Learned estimates of DFT results for materials that may not exist (not simulated directly):

Compound	Theory	Remark	Result
interface between Os(0001) and KCl(110)	ML-r2SCAN+rVV10 with HSE06 band edges	-	Schottky barrier Φ_n 2.87 eV
Ti3Al/amorphous ZrO2, interfacial oxygen 2 nm⁻²	ML-r2SCAN meta-GGA	a learned potential made the glass	unrelaxed interfacial separation energy per unit area 4.20 J m-2